Approximate values from a learned model for real and hypothetical materials

rhombohedral Zr₂Mo₂PbO₁₁ (R3) by ML-r²SCAN -> shear modulus 28.3 GPa
monoclinic RbMg₃AlSn₆O₁₁ (Cm) by ML-r²SCAN -> shear modulus 26.3 GPa